Machine-learning estimates, not calculations

monoclinic HfO2, nearest-neighbour configuration of a single Li atom replacing Hf and Si substituting for Hf by ML-predicted HSE06 (remark: shallow levels aren't counted) → transition level above valence band (-3/-4) 5.41 eV